Ba$_2$RhO$_4$ (space group C2/c) by ML-r2SCAN meta-GGA -> predicted band gap 0.1 eV
Bi$_2$Te$_2$Se (space group R3m) by ML-r2SCAN+rVV10 -> predicted band gap 0.8 eV
TiFe3Ir4Pd4 (space group P42/mmc) by ML-r2SCAN meta-GGA -> predicted band gap 0.0 eV
BaYLiSeS$_2$ (space group Cmcm) by ML-r2SCAN+rVV10 -> predicted band gap 2.1 eV
Ta$_2$Ga$_5$ (space group P4/mbm) by ML-r2SCAN meta-GGA -> predicted band gap 0.0 eV
CsEu$_3$Ta$_2$Se$_4$S$_4$ (space group Pmm2) by ML-r2SCAN meta-GGA -> predicted band gap 0.0 eV
PbCuGaTe (space group P4/nmm) by ML-r2SCAN meta-GGA -> predicted band gap 0.0 eV
LaY$_2$InFeSi$_3$ (space group P3m1) by ML-r2SCAN+rVV10 -> predicted band gap 0.0 eV
HfZr2Ta3N9 (space group Immm) by ML-r2SCAN meta-GGA -> predicted band gap 0.6 eV
Sr$_4$Rh$_9$Ga$_5$ (space group R$\bar{3}$m) by ML-r2SCAN meta-GGA -> predicted band gap 0.0 eV
rubidium tantalate (space group P$\bar{6}$2m) by ML-r2SCAN meta-GGA -> predicted band gap 3.2 eV
Mg$_3$Pd$_2$CuIn$_3$ (space group P$\bar{6}$2m) by ML-r2SCAN meta-GGA -> predicted band gap 0.0 eV